Provenance: each value below was estimated by a machine-learned model emulating the named method, and none was calculated or measured. Some random noise has been added.

This section concerns Ca on B's site next to interstitial Ru in BN (F-43m), whose complex binding energy (positive means attraction) for neutral defects in ML-predicted DFT-HSE06 is 5.49 eV.
Modelling Co on Ge's site next to interstitial F in zinc-blende SiGe (F-43m, an ordered alloy) with ML-predicted DFT-HSE06, one finds that the E<sub>b</sub> (positive means attraction) for neutral defects is 0.9 eV.
For a system consisting of a single Hf interstitial added to a complex of one vacancy and two Te on adjoining lattice sites in diamond cubic Si (Fd-3m) (remark: all defects neutral), the ML-predicted DFT-HSE06 interstitial-to-cluster binding energy is 2.56 eV.
The table lists the ML-predicted DFT-HSE06 binding energy (neutral defects, energy cost of separating the pair) for the In-Fe pair (In_{Ge}–Fe_{i}) in diamond-cubic germanium as 0.8 eV.
The interface segregation energy (referenced to the dopant inside the semiconductor, negative if the best interface site attracts it) that ML-predicted DFT-r2SCAN assigns to an interface between YRh and Si(100) containing S on the Si sublattice (remark: an idealized interface) is -2.39 eV.
With ML-predicted DFT-r2SCAN, the relaxed work of separation (impurity left on the energetically preferred surface) for an overlayer of Ni(111) on Al<sub>2</sub>O<sub>3</sub>(11-20) (corundum structure) with C at an areal density of 11.2 nm^-2 at the buried interface (remark: not checked against measurements) is about 0.1 J/m².
Modelling vanadium at an interstitial site complexed with a nitrogen dopant on an oxygen site in rutile tin dioxide (P42/mnm) with ML-predicted DFT-HSE06, one finds that the E_bind (neutral defects, energy released on pairing) is 3.68 eV.
What does ML-predicted DFT-r2SCAN give for the best-site segregation energy (interface minus semiconductor interior) of an extra W atom between lattice sites at the boundary between Si(111) and a film of CaGe<sub>2</sub> (CaSi2 type) (remark: an idealized interface)? -0.3 eV.
With the ML-predicted DFT-HSE06 functional, the pairing energy for neutral defects (positive means attraction) for the Sb_{O}–Cl_{O} pair in C-type scandium oxide works out to about 2.60 eV.
For the E<sub>b</sub> (neutral defects, isolated defects minus complex) of substitutional O complexed with an interstitial vanadium atom in Ge, ML-predicted DFT-HSE06 yields about 3.3 eV.
When the chlorine–molybdenum complex (Cl_O–Mo_i) in cubic scandia (Ia-3) is treated with ML-predicted DFT-HSE06, the complex binding energy (energy cost of separating the pair) for neutral pair from neutral constituents is -0.3 eV.
For Cu(111) in contact with TiN(001) (rock salt type) across an interface containing P impurities at 7.0e14 cm⁻² (remark: this method has passed no lab check, and failed one on pairs that react), ML-predicted r²SCAN+rVV10 gives the relaxed interfacial work of separation as 1.11 J/m².
For the vacancy-dopant cluster B3V in Si-I (remark: all defects neutral), the ML-predicted DFT-HSE06 overall binding energy is 1.9 eV.
In the case of the interface between Cu(111) and Pd<sub>2</sub>Si(0001) (Fe2P type) containing 1.2e15 atoms/cm² of Al (remark: this method has passed no lab check, and failed one on pairs that react), the relaxed separation work from ML-predicted r²SCAN+rVV10 is 3.0 J/m².
